Task: estimate the ML-r2SCAN result for Mn3Ta7O20 (Cmmm) (at 300 K).
Answer: lattice thermal conductivity 4.4 W/(m·K)

Task: estimate the ML-r2SCAN result for V2Tl2CaSi2O11 (No. 14) (calculated at 300 K).
Answer: heat capacity at constant volume (Cv) 1.97 MJ/(m³ K)

Task: estimate the ML-r2SCAN shifted to the HSE06 gap result for HfAgRb2OF5 (No. 2).
Answer: birefringence in the long-wavelength limit 0.055

Q: What does ML-r2SCAN give for Ca3MgGa intermetallic (No. 1)?
A: The absorptive part of the interband relative permittivity at 3 eV is 4.77.

Q: What does ML-r2SCAN with spin–orbit coupling give for strontium calcium bromide (SrCaBr4) (No. 139)?
A: The k-linear conduction-band spin-splitting coefficient is 0.0000 eV Å.

Q: What does ML-r2SCAN give for magnesium nickel phosphide (MgNi2P2) (No. 139)?
A: The LSPR quality factor −ε′/ε″ (λ = 633 nm) is 0.04.

Q: What does ML-r2SCAN give for BaLiP3O6Cl3H3 (No. 12)?
A: The optical polarizability is 22.5 Å³ per formula unit.

Q: What does ML-r2SCAN+rVV10 give for H24Pb3C26O22 (No. 19) (calculated at 300 K)?
A: The phonon frequency below which 50% of the heat is carried is 34.9 cm-1.